ML estimates for possibly hypothetical materials.

Within ML-r²SCAN, a TaPd₃/GaP (001) Schottky junction is found to have an interfacial energy σ of 0.72 J/m^2.
Within ML-r²SCAN, LaZn on BAs(001) is found to have an interfacial energy σ of -1.23 J/m^2.
GdSi on Ge(111) was studied in ML-r²SCAN, where its interfacial energy σ equals -0.09 J/m^2.
Within ML-r²SCAN, a MoNi₃/BP (110) Schottky junction is found to have an interfacial energy σ of 1.48 J/m^2.
Within ML-r²SCAN, NbCr2 on diamond(111) is found to have an interfacial energy σ of 3.12 J/m^2.
an YAg/AlGaN₂ (0001) Schottky junction was studied in ML-r²SCAN, where its interfacial energy σ equals 0.00 J/m^2.
ScCu2Ga on GaAs(110) was studied in ML-r²SCAN, where its interfacial energy σ equals 0.17 J/m^2.
Within ML-r²SCAN, a Ta₂AlC/ZnSe (001) Schottky junction is found to have an interfacial energy σ of 0.33 J/m^2.
Within ML-r²SCAN, ScIn3 on c-BN(001) is found to have an interfacial energy σ of 3.24 J/m^2.
Within ML-r²SCAN, Nb3Ga on Ga2AsSb(110) is found to have an interfacial energy σ of 0.61 J/m^2.
NbRh3 on Ga2AsSb(001) was studied in ML-r²SCAN, where its interfacial energy σ equals 0.53 J/m^2.
a Pt₃Sn/BAs (001) Schottky junction was studied in ML-r²SCAN, where its interfacial energy σ equals 0.35 J/m^2.
Within ML-r²SCAN, NbS on 6H-SiC(000-1) is found to have an interfacial energy σ of 1.47 J/m^2.
Within ML-r²SCAN, a Lu/GaSb (110) Schottky junction is found to have an interfacial energy σ of -2.16 J/m^2.
a VCoSi/InAlAs₂ (110) Schottky junction was studied in ML-r²SCAN, where its interfacial energy σ equals 1.80 J/m^2.
a Ga/InGaP₂ (110) Schottky junction was studied in ML-r²SCAN, where its interfacial energy σ equals 0.51 J/m^2.
Within ML-r²SCAN, a Sc₃RuC₄/Si (111) Schottky junction is found to have an interfacial energy σ of 0.26 J/m^2.
VB2 on GaSb(110) was studied in ML-r²SCAN, where its interfacial energy σ equals 1.56 J/m^2.
Within ML-r²SCAN, VB on InGaP2(110) is found to have an interfacial energy σ of 1.77 J/m^2.
Within ML-r²SCAN, a RuO₂/Ga₂AsP (110) Schottky junction is found to have an interfacial energy σ of -2.35 J/m^2.
a Zr₂Rh/ZnO (101̄0) Schottky junction was studied in ML-r²SCAN, where its interfacial energy σ equals -4.07 J/m^2.
Within ML-r²SCAN, a CaGe₂/diamond (001) Schottky junction is found to have an interfacial energy σ of 3.82 J/m^2.
Within ML-r²SCAN, CoGa on InAlP2(001) is found to have an interfacial energy σ of 0.77 J/m^2.
Within ML-r²SCAN, a Nb₃Ir/AlAs (001) Schottky junction is found to have an interfacial energy σ of 1.12 J/m^2.
YZn3 on InGaP2(001) was studied in ML-r²SCAN, where its interfacial energy σ equals -0.34 J/m^2.
a Mo₂N/N-terminated diamond (111) Schottky junction was studied in ML-r²SCAN, where its interfacial energy σ equals 3.87 J/m^2.
Within ML-r²SCAN, a NbN/4H-SiC (0001̄) Schottky junction is found to have an interfacial energy σ of -0.07 J/m^2.
Zr2Ga on Cd2SeTe(001) was studied in ML-r²SCAN, where its interfacial energy σ equals -0.34 J/m^2.
Within ML-r²SCAN, an AuSn/AlGaAs₂ (001) Schottky junction is found to have an interfacial energy σ of 0.70 J/m^2.
a Cr₃Ga/CdZnTe₂ (110) Schottky junction was studied in ML-r²SCAN, where its interfacial energy σ equals 1.71 J/m^2.
an Y₃Si₅/Ga₂AsSb (001) Schottky junction was studied in ML-r²SCAN, where its interfacial energy σ equals 0.08 J/m^2.
ErH2 on BAs(001) was studied in ML-r²SCAN, where its interfacial energy σ equals 0.24 J/m^2.